Estimates for ideal, clean interfaces

Crystal; Method; Remark; Ideal work of separation [J/m2]
Pm-3m ScRh3(100) on P63/mmc WS2(0001); ML-r2SCAN+rVV10; this method failed a lab check: work of separation; 1.6
Pm-3m YAg(110) on P-6m2 ZrTe(10-11); ML-r2SCAN+rVV10; -; 2.2
R-3m PdCoO2(01-12) on Fm-3m ThSe(100); ML-r2SCAN+rVV10; -; 2.8
Te2O5 (001) [P21]/MgSb2O6 (101) [P42/mnm]; ML-r2SCAN+rVV10; -; 1.4
P6/mmm LaZn5(11-21) on Pbcn Mo2C(010); ML-r2SCAN+rVV10; -; 3.5
Ru5Si3 (100) [Pbam]/Re (0001) [P63/mmc]; ML-r2SCAN+rVV10; -; 5.1
HfRu (100) [Pm-3m]/Ti3AlN (110) [Pm-3m]; ML-r2SCAN+rVV10; -; 5.3
TaN (100) [Fm-3m]/CsPbCl3 (100) [Pm-3m]; ML-r2SCAN+rVV10; this method failed a lab check: work of separation; 0.8
NiAl(110) on Ta2O5(100) (B-type pentoxide structure); ML-r2SCAN+rVV10; this method failed a lab check: a work of adhesion's change between two substrates; 0.8
Ni (110) [Fm-3m]/W2B (211) [I4/mcm]; ML-r2SCAN+rVV10; -; 4.8
P4/mmm TiAl(101) on Fm-3m SnTe(110); ML-r2SCAN+rVV10; this method failed a lab check: work of separation; 1.4
Be (0001) [P63/mmc]/Ba3As2O8 (0001) [R-3m]; ML-r2SCAN+rVV10; this method failed a lab check: work of separation; 0.4
ThIr5 (11-21) [P6/mmm]/V5Si3 (101) [I4/mcm]; ML-r2SCAN+rVV10; -; 5.8
NbRh3 (100) [Pm-3m]/SrTa2O6 (100) [Pnma]; ML-r2SCAN+rVV10; this method failed a lab check: work of separation; 1.5
CuAu (101) [P4/mmm]/Nb6C5 (021) [C2/m]; ML-r2SCAN+rVV10; -; 3.1
TiAl3 (101) [I4/mmm]/CoSn (20-21) [P6/mmm]; ML-r2SCAN+rVV10; -; 3